According to ML-HSE06+SOC, the Al₀.₆₈₇₅Ga₀.₃₁₂₅Sb/In₀.₈₇₅Ga₀.₁₂₅As interface on a (001) In₀.₆₂₅Al₀.₃₇₅As substrate (remark: this method failed a lab check) has an electron barrier from the first layer into the second of -1.13 eV.
According to ML-HSE06+SOC, the In₀.₁₈₇₅Al₀.₈₁₂₅As/Zn₀.₈₇₅Cd₀.₁₂₅S₀.₅Te₀.₅ interface on a (001) GaAs substrate (remark: this method failed a lab check) has an electron barrier from the first layer into the second of 0.09 eV.
According to ML-HSE06+SOC, the GaAs₀.₆₂₅Sb₀.₃₇₅/Al₀.₃₁₂₅Ga₀.₆₈₇₅Sb interface on a (001) InAs substrate (remark: this method failed a lab check) has an electron barrier from the first layer into the second of 0.81 eV.
At the ML-HSE06+SOC level, the InP/Zn₀.₃₁₂₅Mg₀.₆₈₇₅S₀.₈₇₅Se₀.₁₂₅ interface on a (001) Zn₀.₅₆₂₅Mg₀.₄₃₇₅S substrate (remark: this method failed a lab check) shows an electron barrier from the first layer into the second of 0.64 eV.
According to ML-HSE06+SOC, the Hg₀.₃₇₅Zn₀.₆₂₅S/GaAs₀.₆₂₅Sb₀.₃₇₅ interface on a (001) GaAs₀.₆₂₅Sb₀.₃₇₅ substrate (remark: this method failed a lab check) has an electron barrier from the first layer into the second of 0.42 eV.
At the ML-HSE06+SOC level, the MgS₀.₃₁₂₅Te₀.₆₈₇₅/Hg₀.₅₆₂₅Mg₀.₄₃₇₅Te interface on a (110) CdTe substrate (remark: this method failed a lab check) shows an electron barrier from the first layer into the second of -0.75 eV.
At the ML-HSE06+SOC level, the GaAs₀.₇₅P₀.₂₅/Al₀.₅₆₂₅Ga₀.₄₃₇₅Sb interface on a (110) InAs substrate (remark: this method failed a lab check) shows an electron barrier from the first layer into the second of 1.17 eV.
At the ML-HSE06+SOC level, the Al₀.₈₇₅Ga₀.₁₂₅As₀.₃₇₅Sb₀.₆₂₅/AlAs₀.₉₃₇₅Sb₀.₀₆₂₅ interface on a (001) InP substrate (remark: this method failed a lab check) shows an electron barrier from the first layer into the second of -0.34 eV.
According to ML-HSE06+SOC, Al0.125Ga0.875As/In0.125Ga0.875P on InP(001) (remark: this method failed a lab check) has an electron barrier from the first layer into the second of 0.14 eV.
According to ML-HSE06+SOC, the InAs₀.₅₆₂₅P₀.₄₃₇₅/MgTe interface on a (001) ZnTe substrate (remark: this method failed a lab check) has an electron barrier from the first layer into the second of 1.63 eV.
At the ML-HSE06+SOC level, In0.8125Ga0.1875As/InAs0.25P0.75 on InP(001) (remark: this method failed a lab check) shows an electron barrier from the first layer into the second of 0.32 eV.
At the ML-HSE06+SOC level, the GaAs₀.₀₆₂₅Sb₀.₉₃₇₅/ZnTe interface on a (110) InP substrate (remark: this method failed a lab check) shows an electron barrier from the first layer into the second of 0.55 eV.
At the ML-HSE06+SOC level, In0.9375Ga0.0625As/Al0.875Ga0.125Sb on In0.75Al0.25As(110) (remark: this method failed a lab check) shows an electron barrier from the first layer into the second of 1.05 eV.
According to ML-HSE06+SOC, the AlSb/InP interface on a (110) AlSb substrate (remark: this method failed a lab check) has an electron barrier from the first layer into the second of -1.26 eV.
According to ML-HSE06+SOC, AlAs0.1875Sb0.8125/Al0.5625Ga0.4375As0.4375Sb0.5625 on InP(001) (remark: this method failed a lab check) has an electron barrier from the first layer into the second of 0.17 eV.
According to ML-HSE06+SOC, AlAs0.75P0.25/In0.25Ga0.75P on GaAs(001) (remark: this method failed a lab check) has an electron barrier from the first layer into the second of 0.24 eV.
At the ML-HSE06+SOC level, In0.5Ga0.5As0.9375Sb0.0625/Al0.125Ga0.875As0.625Sb0.375 on GaAs(001) (remark: this method failed a lab check) shows an electron barrier from the first layer into the second of 0.59 eV.
At the ML-HSE06+SOC level, the In₀.₅₆₂₅Ga₀.₄₃₇₅As/AlAs₀.₈₁₂₅Sb₀.₁₈₇₅ interface on a (001) InP substrate (remark: this method failed a lab check) shows an electron barrier from the first layer into the second of 0.69 eV.
According to ML-HSE06+SOC, the AlAs₀.₁₈₇₅P₀.₈₁₂₅/ZnS₀.₃₁₂₅Se₀.₆₈₇₅ interface on a (001) In₀.₃₇₅Al₀.₆₂₅As substrate (remark: this method failed a lab check) has an electron barrier from the first layer into the second of 0.21 eV.
According to ML-HSE06+SOC, the Al₀.₉₃₇₅Ga₀.₀₆₂₅As₀.₅P₀.₅/Si₀.₆₂₅Ge₀.₃₇₅ interface on a (001) Si₀.₂₅Ge₀.₇₅ substrate (remark: this method failed a lab check) has an electron barrier from the first layer into the second of -0.11 eV.
According to ML-HSE06+SOC, the In₀.₃₁₂₅Ga₀.₆₈₇₅As₀.₁₂₅Sb₀.₈₇₅/In₀.₅Al₀.₅As₀.₈₇₅Sb₀.₁₂₅ interface on a (001) GaSb substrate (remark: this method failed a lab check) has an electron barrier from the first layer into the second of -0.06 eV.
At the ML-HSE06+SOC level, the In₀.₅₆₂₅Ga₀.₄₃₇₅As₀.₁₂₅Sb₀.₈₇₅/Hg₀.₄₃₇₅Mg₀.₅₆₂₅Se interface on a (110) InP substrate (remark: this method failed a lab check) shows an electron barrier from the first layer into the second of -0.32 eV.
According to ML-HSE06+SOC, the InAs₀.₁₂₅P₀.₄₃₇₅Sb₀.₄₃₇₅/In₀.₃₇₅Al₀.₆₂₅As₀.₅₆₂₅Sb₀.₄₃₇₅ interface on a (110) GaSb substrate (remark: this method failed a lab check) has an electron barrier from the first layer into the second of 0.45 eV.
At the ML-HSE06+SOC level, the GaAs/GaAs₀.₈₁₂₅P₀.₁₈₇₅ interface on a (001) InP substrate (remark: this method failed a lab check) shows an electron barrier from the first layer into the second of 0.10 eV.
At the ML-HSE06+SOC level, the GaAs₀.₉₃₇₅P₀.₀₆₂₅/GaAs interface on a (110) GaP substrate (remark: this method failed a lab check) shows an electron barrier from the first layer into the second of -0.02 eV.
According to ML-HSE06+SOC, the Si₀.₆₂₅Ge₀.₃₇₅/Si₀.₉₀₆₂₅Ge₀.₀₉₃₇₅ interface on a (110) In₀.₃₁₂₅Ga₀.₆₈₇₅P substrate (remark: this method failed a lab check) has an electron barrier from the first layer into the second of -0.18 eV.
According to ML-HSE06+SOC, the In₀.₁₈₇₅Al₀.₀₆₂₅Ga₀.₇₅As/Al₀.₁₂₅Ga₀.₈₇₅As interface on a (110) GaAs substrate (remark: this method failed a lab check) has an electron barrier from the first layer into the second of 0.16 eV.
At the ML-HSE06+SOC level, the Hg₀.₃₁₂₅Zn₀.₆₈₇₅S/In₀.₆₈₇₅Al₀.₃₁₂₅As interface on a (001) InP substrate (remark: this method failed a lab check) shows an electron barrier from the first layer into the second of 0.19 eV.
According to ML-HSE06+SOC, the In₀.₂₅Al₀.₇₅As₀.₆₈₇₅Sb₀.₃₁₂₅/GaAs interface on a (001) GaAs substrate (remark: this method failed a lab check) has an electron barrier from the first layer into the second of -0.12 eV.
At the ML-HSE06+SOC level, the GaP₀.₃₇₅Sb₀.₆₂₅/Al₀.₈₇₅Ga₀.₁₂₅Sb interface on a (110) InP substrate (remark: this method failed a lab check) shows an electron barrier from the first layer into the second of 0.04 eV.
According to ML-HSE06+SOC, the Al₀.₅Ga₀.₅As/GaP interface on a (001) GaAs substrate (remark: this method failed a lab check) has an electron barrier from the first layer into the second of -0.34 eV.
At the ML-HSE06+SOC level, GaAs0.625Sb0.375/Al0.8125Ga0.1875As0.5625P0.4375 on AlAs0.5625P0.4375(001) (remark: this method failed a lab check) shows an electron barrier from the first layer into the second of -0.17 eV.